Estimated by a model fitted to DFT

Task: estimate the estimated hybrid DFT (HSE06) result for a Ta-for-Hf substitution paired with interstitial Co (Ta_{Hf}–Coᵢ) in monoclinic HfO₂.
Answer: binding energy (positive if they attract) (between neutral defects) 0.43 eV

Task: estimate the ML-hybrid DFT (HSE06) result for a Nb-for-Ga substitution paired with a Sc-for-Ga substitution (Nb_{Ga}–Sc_{Ga}) in GaAs (remark: shallow levels aren't counted).
Answer: transition level above valence band (+1/0) 0.71 eV

Q: What does ML-estimated hybrid DFT (HSE06) give for a P-for-Si substitution paired with a Zn-for-Si substitution (P_{Si}–Zn_{Si}) in β-Si₃N₄ (remark: shallow levels aren't counted)?
A: The transition level below conduction band (+1/0) is 5.64 eV.

Q: What does surrogate DFT (r2SCAN) give for diffusion of Zn-site Sr via Zn vacancies in zinc-blende ZnS (doubly negative)?
A: The migration barrier is 1.77 eV.

Task: estimate the ML-hybrid DFT (HSE06) result for Ru migration by the interstitial mechanism in GaN (P63mc) (wurtzite, charge 0).
Answer: migration barrier 1.25 eV

Task: estimate the ML-estimated hybrid DFT (HSE06) result for Al on Ge's site next to C on O's site in α-quartz GeO2 (P3121) (remark: shallow levels aren't counted).
Answer: transition level above valence band (-2/-3) 5.31 eV

Task: estimate the estimated hybrid DFT (HSE06) result for Al on Mg's site next to Hf on Mg's site in MgO (Fm-3m).
Answer: binding energy (positive if they attract) (between neutral defects) 0.39 eV

Task: estimate the ML-predicted DFT (r2SCAN) result for Fᵢ diffusion in bixbyite Y₂O₃ (singly positive).
Answer: migration barrier 2 eV

Q: What does estimated hybrid DFT (HSE06) give for a Ni-for-In substitution paired with interstitial vanadium in CuAu-I ordered In₀.₅Ga₀.₅As (an ordered alloy)?
A: The binding energy (positive if they attract) (Ni_In(-1) + vanadium_i(+1) → Ni_In–vanadium_i(0)) is 0.7 eV.

Q: What does ML-predicted DFT (r2SCAN) give for vanadium migration by the vacancy mechanism in SiC (P63mc) (4H, on Si's site, paired with a vacancy of Si, charge 0)?
A: The migration barrier is 5.08 eV.

Task: estimate the ML-predicted hybrid DFT (HSE06) result for an As-for-O substitution paired with interstitial Cu (As_{O}–Cuᵢ) in α-Al₂O₃ (#167).
Answer: binding energy (positive if they attract) (As_O(0) + Cu_i(+2) → As_O–Cu_i(+2)) 1.05 eV

Task: estimate the ML-hybrid DFT (HSE06) result for a Ca-for-Zr substitution paired with the O self-interstitial (Ca_{Zr}–Oᵢ) in monoclinic ZrO₂ (#14).
Answer: binding energy (positive if they attract) (between neutral defects) 1.4 eV

Task: estimate the ML-estimated hybrid DFT (HSE06) result for a P-for-Si substitution paired with an Y-for-Si substitution (P_{Si}–Y_{Si}) in sinoite (Si₂N₂O).
Answer: binding energy (positive if they attract) (P_Si(-3) + Y_Si(-1) → P_Si–Y_Si(-4)) -1.07 eV

Task: estimate the estimated hybrid DFT (HSE06) result for a Lu-for-Si substitution paired with interstitial Li (Lu_{Si}–Liᵢ) in quartz (SiO₂) (#154).
Answer: binding energy (positive if they attract) (Fermi level at the valence band's top) -0.03 eV

Task: estimate the estimated hybrid DFT (HSE06) result for a Nb-for-Mo substitution paired with a Zn-for-Mo substitution (Nb_{Mo}–Zn_{Mo}) in 2H-MoS₂ (#194).
Answer: binding energy (positive if they attract) (Nb_Mo(-1) + Zn_Mo(0) → Nb_Mo–Zn_Mo(-1)) 0.15 eV

Q: What does estimated hybrid DFT (HSE06) give for a Ba-for-La substitution paired with a Sr-for-Al substitution (Ba_{La}–Sr_{Al}) in rhombohedral LaAlO₃ (#167) (remark: shallow levels aren't counted)?
A: The transition level above valence band (+1/0) is 0.42 eV.

Q: What does ML-predicted hybrid DFT (HSE06) give for interstitial Mn paired with interstitial N (Mnᵢ–Nᵢ) in ZnO (remark: shallow levels aren't counted)?
A: The transition level above valence band (+1/0) is 2.04 eV.

Task: estimate the estimated hybrid DFT (HSE06) result for a substitutional In dopant paired with interstitial H (In_{C}–Hᵢ) in C (#227) (remark: shallow levels aren't counted).
Answer: transition level above valence band (+1/0) 0.36 eV

Q: What does ML-estimated hybrid DFT (HSE06) give for an Al-for-Ge substitution paired with a Sn-for-Ge substitution (Al_{Ge}–Sn_{Ge}) in zinc-blende Si₀.₅Ge₀.₅ (an ordered alloy)?
A: The binding energy (positive if they attract) (Al_Ge(-1) + Sn_Ge(0) → Al_Ge–Sn_Ge(-1)) is 0 eV.

Task: estimate the ML-estimated hybrid DFT (HSE06) result for Lu on Hf's site next to Ta on Hf's site in HfZrO4 (Pc) (an ordered alloy) (remark: shallow levels aren't counted).
Answer: transition level below conduction band (-4/-5) 0.03 eV

Task: estimate the ML-hybrid DFT (HSE06) result for a substitutional Bi dopant paired with a substitutional Pd dopant (Bi_{Si}–Pd_{Si}) in Si.
Answer: binding energy (positive if they attract) (Bi_Si(+1) + Pd_Si(-1) → Bi_Si–Pd_Si(0)) 0.57 eV

Task: estimate the ML-estimated hybrid DFT (HSE06) result for Moᵢ diffusion in CdTe (singly positive).
Answer: migration barrier 0.87 eV

Task: estimate the ML-estimated hybrid DFT (HSE06) result for a Hf-for-Al substitution paired with a P-for-N substitution (Hf_{Al}–P_{N}) in AlN.
Answer: binding energy (positive if they attract) (between neutral defects) 0.3 eV

Q: What does ML-estimated DFT (r2SCAN) give for W migration by the interstitial mechanism in SnO (P4/nmm) (tetragonal, charge +2)?
A: The migration barrier is 1.2 eV.